These calculated values have been blurred a little, so none is exact.

With approximate HSE06 with spin–orbit coupling, the ΦBn shift for substitutional B on Si site 3 (4 Ti and 2 Si neighbors) in layer 1 of the a-Ti0.50Si0.50/Si interface (sample 7) is about 0.1 eV.
For the minimum computed energy of the pair at 4.77 Å relative to the pair at its shortest separation (total charge +1) for the F_{O}–Ti_{Hf} center in m-HfO2, the approximate r2SCAN value is about 0.1 eV.
At the approximate r2SCAN+rVV10 with HSE06 band edges level, the p-SBH for cadmium oxide (100) (Fm-3m) with a V3Ge(100) (Pm-3n) overlayer (remark: this method failed a lab check: a barrier's change between two metals on one substrate) is 2.3 eV.
Using approximate r2SCAN+rVV10, we find that the interfacial work of separation for tungsten trioxide (−101) (monoclinic tungsten trioxide type) covered by copper(111) (remark: this method failed a lab check: a work of adhesion's change between two substrates) is 1.13 J/m2.
For strontium telluride (100) (Fm-3m) with a niobium gallium carbide (10-10) (P63/mmc) overlayer (remark: this method failed a lab check: a barrier's change between two metals on one substrate), approximate r2SCAN+rVV10 with HSE06 band edges gives the p-SBH as 0.94 eV.
As for the H_{i}–H_{i} center in anatase TiO2 (I41/amd), the association energy for neutral pair from neutral constituents (energy cost of separating the pair) with approximate HSE06 comes out at about 0.1 eV.
Using approximate r2SCAN with hybrid band edges, we find that the valence band discontinuity (barrier for holes) for amorphous Ga0.8Hf0.2O1.6 on Ge (remark: a learned potential made the glass; this method failed its lab check) is 3.19 eV.
In approximate HSE06, the association energy for neutral pair from neutral constituents (energy cost of separating the pair) associated with the B_{Ge}–Si_{Ge} center in diamond-cubic Ge (Fd-3m) is 0.37 eV.
The approximate HSE06 value of the association energy for neutral pair from neutral constituents (energy cost of separating the pair) for the Ca_{Zr}–Nb_{Zr} center in m-ZrO2 (remark: the host may rearrange around Ca_Zr(0)) is about 2.2 eV.
Approximate HSE06 puts the (3-/4-) defect level above the top of the valence band for Mg on Al's site next to a vacancy of Al in alpha-Al2O3 (R-3c) (remark: Mg_Al–v_Al(-4) may not be converged; Mg_Al–v_Al can rearrange into a lower defect) at about 2.82 eV.
With exchange and correlation described by approximate HSE06, the (2+/-) defect level above the top of the valence band for C on P's site next to Cd on In's site in zinc-blende InP (F-43m) (remark: C_P–Cd_In(+2) can rearrange into a lower defect; the host may rearrange around C_P–Cd_In(+2); C_P–Cd_In can rearrange into a lower defect) is about 0.37 eV.
Using approximate HSE06, we find that the Em along [1 -1 1] for He migration by the interstitial mechanism in Y3Al5O12 (Ia-3d, garnet, charge 0) is 1.1 eV.
For the energy for Ge-site substitution in the second Si0.75Ge0.25 atomic layer with respect to the main interfacial site for Te in place of Ge or Si at the interface of Si on Si0.75Ge0.25(001) (1.66×10¹⁴ per cm²) (remark: the alloy is an ordered stand-in), the approximate r2SCAN value is 0.07 eV.
Note that the approximate r2SCAN+rVV10 with HSE06 band edges conduction band lineup (GaN measured from SiO2) for the gallium nitride (10-10) (P63mc)/silica(10-10) (P3221) heterojunction is -2.6 eV.
As for the Si_{La}–O_{i} center in hexagonal La2O3 (P-3m1), the association energy for Si_{La}^{•} + O_{i}^{•} → (Si_{La}–O_{i})^{••} (energy cost of separating the pair) with approximate HSE06 comes out at about 0.21 eV.
For the (+/0) defect level above the top of the valence band of Mg on Ti's site in anatase TiO2 (I41/amd) (remark: the host may rearrange around Mg_Ti(+1)), approximate HSE06 yields 0.86 eV.
With exchange and correlation described by approximate r2SCAN, the activation energy of diffusion for Co migration by the vacancy mechanism in Ni (Fm-3m, fcc, on Ni's site, paired with a vacancy of Ni) is 2.96 eV.
Property: association energy for neutral pair from neutral constituents (energy cost of separating the pair); system: Bi on Si's site next to a vacancy of Si in diamond cubic Si (Fd-3m); approximate HSE06 value: 2.45 eV.
